These calculated values have been blurred a little, so none is exact.

At the approximate DFT-r2SCAN level, the migration barrier (in all three dimensions) for Y migration by the vacancy mechanism in BAs (F-43m, zinc-blende, on B's site, paired with a vacancy of B, charge -3) (remark: In r2SCAN the search met a form with two or more host atoms on other elements' sites, 1.8 eV under the path's top) is about 3.21 eV.
The approximate HSE06 + SOC prediction for the electron barrier from the first layer into the second of a ZnTe0.0625Se0.9375/Hg0.1875Zn0.8125S0.75Te0.25 heterostructure, pseudomorphic on GaAs(110) is about -0.21 eV.
In the case of vacancy-assisted diffusion of substitutional W on Ti sites in TiO2 (#136, rutile, 2- charge state), the top of the highest hop in which the guest moves from approximate DFT-r2SCAN is about 2.5 eV.
The predicted activation energy of diffusion for Mg migration by the vacancy mechanism in Rh (Fm-3m, fcc, on Rh's site, paired with a vacancy of Rh), using approximate DFT-r2SCAN, is 4.0 eV.
Modelling Mg in place of Ge or Si at the interface of Si0.5Ge0.5 on Ge(001) (0.78×10¹⁴ per cm²) (remark: the alloy is an ordered stand-in) with approximate DFT-r2SCAN, one finds that the segregation energy (from the interior of Si0.5Ge0.5) is about -0.4 eV.
As for the Mg–Zn complex (Mg_Ga–Zn_Ga) in wurtzite GaN, the binding energy (positive if they attract) (Fermi level at the conduction band's bottom) with approximate DFT-HSE06 comes out at -0.56 eV.
Density functional theory with approximate DFT-r2SCAN puts the upper bound on the migration barrier (in all three dimensions) for migration of the Ni interstitial in GeO2 (#152, α-quartz, 1+ charge state, unpaired electrons: 1) at about 0.61 eV.
This section concerns an oxygen–silicon divacancy (V_O–V_Si) in sinoite (Si2N2O) (remark: the host may rearrange around v_O–v_Si(+2); a lower state of v_O–v_Si(+2) may be missing), whose transition level above valence band (+2/0) in approximate DFT-r2SCAN is 0.47 eV.
According to approximate DFT-HSE06, the transition level above valence band (+2/0) for the Ge–Zr complex (Ge_La–Zr_La) in hexagonal La2O3 (remark: Ge_La–Zr_La(0) has rearranged away from the named sites; the host may rearrange around Ge_La–Zr_La(0)) equals about 2.82 eV.
System: the O–O complex (O_i–O_i) in baddeleyite (ZrO2); functional: approximate PBE0; binding energy (positive if they attract) (O_i(-2) + O_i(-2) → O_i–O_i(-4)): -0.2 eV.
If approximate DFT-HSE06 is used for the Mg–Ta complex (Mg_Hf–Ta_Hf) in monoclinic HfO2 (#14) (remark: the host may rearrange around Mg_Hf–Ta_Hf(+1)), the resulting metastable transition level above valence band (+1/0) is about 1.3 eV.
System: an interfacial Zn_Ge or Zn_Si defect in the Si0.75Ge0.25/Si(110) heterostructure (2D concentration of 1.19×10¹⁴ atoms per cm²) (remark: the alloy is an ordered stand-in); functional: approximate DFT-r2SCAN; segregation energy (from the interior of Si0.75Ge0.25): 0.1 eV.
For the 2D heterostructure PdS2/BiTeI, the electron barrier from the lower sheet into the upper expected from approximate r2SCAN+rVV10 with HSE06 band edges is about 1.2 eV.
In the approximate DFT-HSE06 description of the H–H complex (H_i–H_i) in sphalerite ZnSe, the binding energy (positive if they attract) (between neutral defects) is about 3.5 eV.
With exchange and correlation described by approximate DFT-r2SCAN, the segregation energy (from the interior of Si0.75Ge0.25) for Be in place of Ge or Si at the interface of Si0.75Ge0.25 on Si(001) (0.84×10¹⁴ per cm²) (remark: the alloy is an ordered stand-in) is 0.02 eV.
Modelling an interfacial Zn_Ge or Zn_Si defect in the Si0.75Ge0.25/Si(001) heterostructure (2D concentration of 1.69×10¹⁴ atoms per cm²) (remark: the alloy is an ordered stand-in) with approximate DFT-HSE06, one finds that the partition energy (inside Si0.75Ge0.25 less inside Si) is -0.31 eV.
Approximate DFT-r2SCAN predicts the unrelaxed work of separation for crystalline Cd on amorphous Al2O3 (remark: a learned potential made the glass) to be 0.46 J/m².
